Neural-network predictions for materials that may not exist (not first-principles results).

According to ML-DFT-r2SCAN, crystalline AgTiC2 deposited on a-HfO2 (remark: a learned potential made the glass) has a rigid work of separation of 1.82 J m⁻². According to ML-r2SCAN+rVV10, a dilute Ti solute in Sb (space group No. 166) has a ΔH_sol (elemental solute reference) of 0.70 eV. At the ML-r2SCAN+rVV10 level, ScNbSb (space group No. 129) shows a B0 of 112 GPa. At the ML-r2SCAN+rVV10 with HSE06 band edges level, BiOBr monolayer on a Bi (0001) electrode (remark: this method failed a lab check) shows a φBn of -0.30 eV.